Machine-learning estimates for real and hypothetical materials (not calculations):

ML-r2SCAN+rVV10 with HSE06 band edges run on P-3m1 Er2O2Se(0001) on Fm-3m RbH(100) (remark: 4f levels left out) finished: valence band offset E_v(Er2O2Se) − E_v(RbH) = 1.19 eV